Surrogate-model predictions

formula	space group	system	method	association energy (Fermi energy at mid-gap, energy released on pairing) [eV]
wurtzite AlN	P63mc	Na on Al's site next to Si on Al's site	surrogate HSE06	1.24